ML-HSE06 + spin-orbit coupling predicts that Si0.21875Ge0.78125/Si0.65625Ge0.34375 on Si0.03Ge0.97(001) (remark: this method failed a lab check) has a ΔEv (Si0.21875Ge0.78125 relative to Si0.65625Ge0.34375) of 0.22 eV.
ML-HSE06 + spin-orbit coupling gives In0.75Ga0.25P/Cd0.5Mg0.5S0.3125Se0.6875 on InP(001) (remark: this method failed a lab check) a ΔEv (In0.75Ga0.25P relative to Cd0.5Mg0.5S0.3125Se0.6875) of 0.97 eV.
ML-HSE06 + spin-orbit coupling predicts that the interface of CdSSe (43.75% Se) with InGaAs (81.25% In), coherently strained to (110)-oriented InP (remark: this method failed a lab check) has a ΔEv (CdS0.5625Se0.4375 relative to In0.8125Ga0.1875As) of -1.16 eV.
ML-HSE06 + spin-orbit coupling predicts that the interface of InGaP (62.5% In) with InAsP (12.5% P), coherently strained to (001)-oriented InP (remark: this method failed a lab check) has a ΔEv (In0.625Ga0.375P relative to InAs0.875P0.125) of -0.38 eV.
ML-HSE06 + spin-orbit coupling gives the interface of SiGe (18.75% Ge) with SiGe (3.125% Ge), coherently strained to (001)-oriented In0.125Ga0.875As (remark: this method failed a lab check) a ΔEv (Si0.8125Ge0.1875 relative to Si0.96875Ge0.03125) of 0.07 eV.
ML-HSE06 + spin-orbit coupling predicts that the interface of ZnSTe (37.5% Te) with HgZnS (43.75% Hg), coherently strained to (001)-oriented Ge (remark: this method failed a lab check) has a ΔEv (ZnS0.625Te0.375 relative to Hg0.4375Zn0.5625S) of 0.72 eV.
ML-HSE06 + spin-orbit coupling gives the interface of AlAs with In0.75Al0.25As0.25P0.75, coherently strained to (001)-oriented InP (remark: this method failed a lab check) a ΔEv (AlAs relative to In0.75Al0.25As0.25P0.75) of 0.04 eV.
ML-HSE06 + spin-orbit coupling predicts that the interface of HgZnS (37.5% Hg) with In0.3125Al0.5625Ga0.125P, coherently strained to (001)-oriented GaAs (remark: this method failed a lab check) has a ΔEv (Hg0.375Zn0.625S relative to In0.3125Al0.5625Ga0.125P) of -0.38 eV.
ML-HSE06 + spin-orbit coupling predicts that the interface of In0.4375Al0.5625As0.5625P0.4375 with InAs, coherently strained to (001)-oriented InP (remark: this method failed a lab check) has a ΔEv (In0.4375Al0.5625As0.5625P0.4375 relative to InAs) of -0.52 eV.
ML-HSE06 + spin-orbit coupling predicts that the interface of SiGe (71.875% Ge) with Al0.6875Ga0.3125As0.6875P0.3125, coherently strained to (001)-oriented GaAs (remark: this method failed a lab check) has a ΔEv (Si0.28125Ge0.71875 relative to Al0.6875Ga0.3125As0.6875P0.3125) of 0.89 eV.
ML-HSE06 + spin-orbit coupling gives GaAs/AlAs0.8125Sb0.1875 on In0.1875Ga0.8125As(001) (remark: this method failed a lab check) a ΔEv (GaAs relative to AlAs0.8125Sb0.1875) of 0.31 eV.
ML-HSE06 + spin-orbit coupling predicts that In0.125Al0.875N/Al0.375Ga0.625N on In0.0625Al0.9375N(10−10) (remark: this method failed a lab check) has a ΔEv (In0.125Al0.875N relative to Al0.375Ga0.625N) of -0.22 eV.
ML-HSE06 + spin-orbit coupling gives the interface of ZnHgSe (12.5% Zn) with ZnSTe (62.5% Te), coherently strained to (001)-oriented ZnTe (remark: this method failed a lab check) a ΔEv (Zn0.125Hg0.875Se relative to ZnS0.375Te0.625) of -0.11 eV.
ML-HSE06 + spin-orbit coupling predicts that the interface of In0.1875Al0.0625Ga0.75As with In0.375Al0.5Ga0.125P, coherently strained to (001)-oriented In0.25Al0.75As (remark: this method failed a lab check) has a ΔEv (In0.1875Al0.0625Ga0.75As relative to In0.375Al0.5Ga0.125P) of 0.59 eV.
ML-HSE06 + spin-orbit coupling gives the interface of SiGe (21.875% Ge) with GaAsP (37.5% P), coherently strained to (110)-oriented GaAs (remark: this method failed a lab check) a ΔEv (Si0.78125Ge0.21875 relative to GaAs0.625P0.375) of 0.18 eV.
ML-HSE06 + spin-orbit coupling predicts that the interface of Ge with InGaP (75% In), coherently strained to (110)-oriented GaAs (remark: this method failed a lab check) has a ΔEv (Ge relative to In0.75Ga0.25P) of 0.86 eV.